Estimated by a model fitted to DFT

When interstitial Mn atoms carrying total charge 0 in ZnSe [F-43m] (zinc-blende) is calculated with ML-predicted r2SCAN, the hopping barrier for long-range diffusion is 0.42 eV.
We ran estimated HSE06 on the C_O substitutional defect immediately neighbouring the Mn interstitial in monoclinic ZrO2 [P21/c] and found that its binding energy (positive if they attract) (C_O(+2) + Mn_i(+1) → C_O–Mn_i(+3)) is 1.28 eV.